Estimates, from a fitted model

# ML-estimated bandgap [eV]; ML-estimated Debye temperature Θ_D [kelvins]; ML-estimated formation enthalpy [eV/atom]; ML-estimated low-frequency dielectric constant
InTe0.93Sb0.07, 0.69, 164, -0.38, 28.4
Tl4CdI8Cl6, 1.9, 109, -0.67, 11.4
DyCdTeAs, 1.1, 206, -1.0, 19.1
Rb0.15Cs0.85Br, 6.8, 142, -2.1, 6.4
CeScS3, 1.3, 332, -2.3, 22.0
ScH3I3N, 2.6, 151, -0.9, 6.8
Ba0.75Sr0.25B2O4, 6.1, 320, -3.0, 7.1
orthorhombic Se4Si6Y3 (space group Pnma, orthorhombic), 1.2, 327, -1.0, 15.0
TiP1.94Nb0.06O7, 3.2, 562, -2.7, 13.1
In1.19Cu0.81Se2.1, 1.0, 212, -0.54, 12.1
orthorhombic Cu3PS3Te (space group Pmn2_1, orthorhombic), 1.7, 295, -0.27, 10.7
Tb4Fe(SbS5)2, 0.9, 267, -1.5, 21.3
Sn0.53Te0.28Pb0.47Se0.72, 0.20, 184, -0.42, 196
Li2CdGeSe4, 2.2, 227, -0.9, 8.8
Na2Si2Se5, 2.9, 184, -0.9, 7.7
Na2Ga2SnS5.92Se0.08, 2.7, 226, -1.0, 8.4